{"compound": "ordered Zr0.5Ti2.5Mn2(100) slab", "space_group": "P4/mmm, no. 123", "method": "ML-RPBE", "DFT-RPBE adsorption energy E_ads of O [eV]": -2.75}
{"compound": "sodium carbide (NaC4)", "space_group": "P-1, no. 2", "system": "(1-20) facet", "method": "ML-r2SCAN", "r²SCAN adsorption energy of N [eV]": 0.66}
{"compound": "Sr-Pd compound Sr13Pd2", "space_group": "P-1, no. 2", "system": "(010) facet", "method": "ML-RPBE", "DFT-RPBE adsorption energy E_ads of O [eV]": -2.61}
{"compound": "La-Pr-Fe compound LaPrFe6", "space_group": "P6_3/mmc, no. 194", "system": "(10-10) facet", "method": "ML-RPBE", "DFT-RPBE adsorption energy E_ads of H [eV]": -0.61}
{"compound": "strontium tin zirconium oxide (Sr2SnZrO6)", "space_group": "Fm-3m, no. 225", "system": "(110) facet", "method": "an ML model of the study of adsorption in HSE06 (starting from r²SCAN's structures)", "HSE06 adsorption energy of H [eV]": -0.84}
{"compound": "tantalum tin silicide (Ta7SnSi16)", "space_group": "P222, no. 16", "system": "(101) facet", "method": "ML-RPBE", "DFT-RPBE adsorption energy E_ads of H [eV]": -0.25}
{"compound": "In-Ag-Sn compound In3Ag3Sn", "space_group": "R3m, no. 160", "system": "(11-20) facet", "method": "an ML model of the study of adsorption in HSE06+D4 (starting from r²SCAN's structures)", "hydrogen adsorption energy E_ads at the HSE06-D4 level [eV]": 0.20}
{"compound": "samarium erbium iron carbide (SmErFeC4)", "space_group": "C2/m, no. 12", "system": "(001) facet", "method": "an ML model of the study of adsorption in HSE06 (starting from r²SCAN's structures)", "HSE06 adsorption energy of OH [eV]": -1.43}
{"compound": "Li2YTa2O7", "space_group": "I4/mmm", "system": "(114) surface", "method": "ML-RPBE", "DFT-RPBE adsorption energy E_ads of O [eV]": -1.72}
{"compound": "copper (Cu)", "space_group": "I-43m, no. 217", "system": "(100) facet", "method": "ML-r2SCAN", "r²SCAN adsorption energy of Cl [eV]": -1.44}
{"compound": "Pr3InN", "space_group": "Pm-3m", "system": "(211) surface", "method": "ML-RPBE", "OH adsorption energy (RPBE) [eV]": -2.18}
{"compound": "Ca8GeAs3Ir8Pb6(01-12) slab", "space_group": "R3m, no. 160", "method": "ML-RPBE", "DFT-RPBE adsorption energy E_ads of H [eV]": -0.65}
{"compound": "palladium thorium selenide (PdThSe2)", "space_group": "P3m1, no. 156", "system": "(0001) facet", "method": "an ML model of the study of adsorption in HSE06 (starting from r²SCAN's structures)", "HSE06 adsorption energy of H [eV]": 0.71}
{"compound": "alpha-NbPt3(010) slab", "method": "ML-RPBE", "OH adsorption energy (RPBE) [eV]": -0.50}
{"compound": "Ca-Pd-Al compound CaPd3Al4", "space_group": "P4/mmm, no. 123", "system": "(102) facet", "method": "ML-BEEF-vdW, on RPBE's structures", "E_ads(H) from BEEF-vdW [eV]": -0.29}
{"compound": "GeAs2Te4", "space_group": "P63mc", "system": "(10-10) surface", "method": "ML-RPBE", "OH adsorption energy (RPBE) [eV]": 0.61}